Machine-learning estimates, not calculations

Compound  Space group  System  Theory  Result
bixbyite indium sesquioxide  Ia3̄  Hf-Be pair (HfIn–BeIn)  surrogate HSE06  binding energy for neutral pair from neutral constituents (positive = bound) 1.99 eV
zincblende zinc selenide  No. 216  complex formed by zinc-site tantalum and zinc-site boron  surrogate HSE06  binding energy for (B_Zn-Ta_Zn)⁺¹ formed from B_Zn⁺¹ + Ta_Zn⁰ (positive = bound) 0.23 eV
h-boron nitride  P6₃/mmc  vacancy-Zr pair (VN–ZrB)  ML-estimated HSE06  binding energy for neutral pair from neutral constituents (positive = bound) 4.83 eV
quartz (silicon dioxide)  P3₂21  N-B pair (Nᵢ–B_Si)  ML-predicted HSE06  binding energy for neutral pair from neutral constituents (positive = bound) 3.47 eV
4H-carborundum  -  Fe-As pair (Feᵢ–As_Si)  ML-HSE06  binding energy for neutral pair from neutral constituents (positive = bound) 0.13 eV
wurtzite GaN  P63mc  interstitial Ga next to interstitial Mn  ML-estimated HSE06  binding energy for (Gaᵢ-Mnᵢ)⁺⁵ formed from Gaᵢ⁺³ + Mnᵢ⁺² (positive = bound) -1.9 eV
Cu2O  Pn-3m  Fe on Cu's site next to S on O's site  estimated HSE06  binding energy for (Fe_Cu-S_O)⁺¹ formed from Fe_Cu⁺¹ + S_O⁰ (positive = bound) 0.12 eV
monoclinic zirconium oxide  P2₁/c  Li-Ge pair (LiZr–GeZr)  estimated HSE06  binding energy for Fermi level in the middle of the gap (positive = bound) 0.47 eV
antiferrodistortive strontium titanium oxide  -  Fe-Zr pair (Feᵢ–Zr_Sr)  ML-predicted HSE06  binding energy for (Zr_Sr-Feᵢ)⁺¹ formed from Zr_Sr⁺¹ + Feᵢ⁰ (positive = bound) 0.37 eV
cubic scandium(III) oxide  -  Li-C pair (Liᵢ–Cᵢ)  surrogate HSE06  binding energy for Fermi level at the conduction band minimum (positive = bound) 0.82 eV
alpha-aluminium oxide  -  Te-Li pair (TeO–LiAl)  ML-predicted HSE06  binding energy for (Li_Al-Te_O)⁺² formed from Li_Al⁰ + Te_O⁺² (positive = bound) 4.77 eV
monoclinic HfO2  P21/c  Mg on Hf's site next to interstitial Co  ML-predicted HSE06  binding energy for (Mg_Hf-Coᵢ)⁻² formed from Mg_Hf⁻² + Coᵢ⁰ (positive = bound) 0.64 eV
zinc-blende GaP  F-43m  S on P's site next to a vacancy of P  estimated HSE06  binding energy for neutral pair from neutral constituents (positive = bound) 1.83 eV
zinc-blende SiGe  F4̄3m  W-C pair (WGe–CSi), an ordered alloy  estimated HSE06  binding energy for (C_Si-W_Ge)⁺² formed from C_Si⁰ + W_Ge⁺² (positive = bound) -0.11 eV
rutile SnO2  P42/mnm  B on Sn's site next to Ba on Sn's site  ML-estimated HSE06  binding energy for (B_Sn-Ba_Sn)⁺¹ formed from B_Sn⁺¹ + Ba_Sn⁰ (positive = bound) 2.21 eV
magnesia  -  Na-Cr pair (Naᵢ–Crᵢ)  ML-HSE06  binding energy for (Crᵢ-Naᵢ)⁰ formed from Crᵢ⁰ + Naᵢ⁺¹ + e⁻ (positive = bound) 0.48 eV